Estimated by a model fitted to DFT

* 4H-carborundum, F<sub>i</sub>-Li<sub>i</sub> associate: estimated HSE (remark: shallow levels aren't counted) transition level ε(0/+2) measured from the VBM 0.56 eV
* diamond-cubic germanium, Bi<sub>Ge</sub>-Mn<sub>Ge</sub> associate: ML-estimated HSE pairing energy for n-type limit, E<sub>F</sub> = E<sub>c</sub> (energy cost of separating the pair) 0.71 eV